# Values estimated by a neural network for possibly hypothetical materials

Calculations on a beryllium fluoride (10-11)/AlGaN$_2$ (100) [wurtzite (11-20)] stack with ML-r2SCAN+rVV10 with HSE06 band edges yield a valence offset (film less substrate) of -4.7 eV.